Approximate values: calculated results with some random noise added.

Based on approximate hybrid DFT (HSE06), the metastable ε(+2/+1) − E_v for a N–H defect pair (N(O)–Hᵢ) in cubic yttrium sesquioxide is estimated at about 1.27 eV.
According to approximate DFT (r2SCAN), the E_seg per defect for a Σ5(210) grain boundary in Cu with C in hole 1 and C in hole 2, in a 2-fold cell equals about -1.80 eV.
The approximate PBE0 functional places the ε(−2/−3) − E_v for a Be–Li defect pair (BeAl–LiAl) in wurtzite aluminium nitride (P6₃mc) at 3.1 eV.
Evaluating the E_seg relative to the bulk for Sb substituting for Si in plane 4 (site 1, 4 Si neighbors) at the a-Ti₀.₅₀Si₀.₅₀/Si interface, sample 11 with approximate r2SCAN (VASP, relaxed, k points: 4, spin orbit: False) gives 0.45 eV.
The predicted valence band offset ΔE_v (positive if lower in PtSSe) for PtSSe on PtSe2 (remark: this method failed a lab check: barrier for holes), using approximate r2SCAN+rVV10 with HSE06 band edges, is 0.38 eV.
